# Surrogate-model predictions for possibly hypothetical materials (not calculations)

When a-S0.41Ge0.37Te0.22 is calculated with ML-r²SCAN with HSE06's shift (remark: a learned potential made the glass; this method failed a lab check), the predicted Tauc gap is 1.01 eV.

We ran ML-r²SCAN with HSE06's shift on a-Zn0.52Si0.37Ga0.11Ox (remark: a learned potential made the glass; this method failed a lab check) and found that its predicted Tauc gap is 3.76 eV.

We ran ML-r²SCAN with HSE06's shift on amorphous Al70Ti30 oxide (remark: a learned potential made the glass; this method failed a lab check) and found that its predicted Tauc gap is 4.31 eV.

When a-Si0.43Sr0.26Y0.23Zr0.08Ox is calculated with ML-r²SCAN with HSE06's shift (remark: a learned potential made the glass; this method failed a lab check), the predicted Tauc gap is 5.85 eV.

We ran ML-r²SCAN with HSE06's shift on amorphous boron aluminum silicon oxynitride (B0.4Al0.31Si0.29O1.279N0.244) (remark: a learned potential made the glass; this method failed a lab check) and found that its predicted Tauc gap is 5.91 eV.

We ran ML-r²SCAN with HSE06's shift on a-S0.44Te0.43W0.09Si0.04 (remark: a learned potential made the glass; this method failed a lab check) and found that its predicted Tauc gap is 0.79 eV.

We ran ML-r²SCAN with HSE06's shift on a-Se0.47Te0.42Ti0.11 (remark: a learned potential made the glass; this method failed a lab check) and found that its predicted Tauc gap is 0.82 eV.

We ran ML-r²SCAN with HSE06's shift on a-In0.5Mg0.19Sn0.18W0.13Ox (remark: a learned potential made the glass; this method failed a lab check) and found that its predicted Tauc gap is 3.23 eV.

When a-Sr0.38B0.39La0.23Ox is calculated with ML-r²SCAN with HSE06's shift (remark: a learned potential made the glass; this method failed a lab check), the predicted Tauc gap is 5.66 eV.

When amorphous Si41Fe40Zr19 oxynitride with 9% N is calculated with ML-r²SCAN with HSE06's shift (remark: a learned potential made the glass; this method failed a lab check), the predicted Tauc gap is 4.24 eV.

We ran ML-r²SCAN with HSE06's shift on amorphous Al68P19Ti13 oxide (remark: a learned potential made the glass; this method failed a lab check) and found that its predicted Tauc gap is 4.36 eV.

We ran ML-r²SCAN with HSE06's shift on a-Ta0.93La0.07Ox (remark: a learned potential made the glass; this method failed a lab check) and found that its predicted Tauc gap is 4.68 eV.

We ran ML-r²SCAN with HSE06's shift on a-Ba0.47Si0.29Al0.24Ox (remark: a learned potential made the glass; this method failed a lab check) and found that its predicted Tauc gap is 5.50 eV.

We ran ML-r²SCAN with HSE06's shift on amorphous Hf69Si17Ta14 oxide (remark: a learned potential made the glass; this method failed a lab check) and found that its predicted Tauc gap is 5.17 eV.

When amorphous Ge14As16Se53Te17 is calculated with ML-r²SCAN with HSE06's shift (remark: a learned potential made the glass; this method failed a lab check), the predicted Tauc gap is 1.33 eV.

When a-Hf0.46Lu0.43Al0.11Ox is calculated with ML-r²SCAN with HSE06's shift (remark: a learned potential made the glass; this method failed a lab check), the predicted Tauc gap is 5.51 eV.

We ran ML-r²SCAN with HSE06's shift on a-S0.43Te0.43Si0.14 (remark: a learned potential made the glass; this method failed a lab check) and found that its predicted Tauc gap is 0.80 eV.

We ran ML-r²SCAN with HSE06's shift on amorphous Si81Co19 oxynitride with 50% N (remark: a learned potential made the glass; this method failed a lab check) and found that its predicted Tauc gap is 3.95 eV.

When amorphous niobium oxynitride (NbO0.618N1.255) is calculated with ML-r²SCAN with HSE06's shift (remark: a learned potential made the glass; this method failed a lab check), the predicted Tauc gap is 2.74 eV.

We ran ML-r²SCAN with HSE06's shift on a-Si0.67Al0.25B0.08Ox (remark: a learned potential made the glass; this method failed a lab check) and found that its predicted Tauc gap is 6.91 eV.

We ran ML-r²SCAN with HSE06's shift on amorphous Al85Mg8Nb7 oxide (remark: a learned potential made the glass; this method failed a lab check) and found that its predicted Tauc gap is 4.61 eV.

When a-Se0.5Sb0.36Zr0.14 is calculated with ML-r²SCAN with HSE06's shift (remark: a learned potential made the glass; this method failed a lab check), the predicted Tauc gap is 1.18 eV.

We ran ML-r²SCAN with HSE06's shift on amorphous As29Ge17Sb22Te32 (remark: a learned potential made the glass; this method failed a lab check) and found that its predicted Tauc gap is 0.48 eV.

When a-Si0.59La0.27Ca0.14Ox is calculated with ML-r²SCAN with HSE06's shift (remark: a learned potential made the glass; this method failed a lab check), the predicted Tauc gap is 6.49 eV.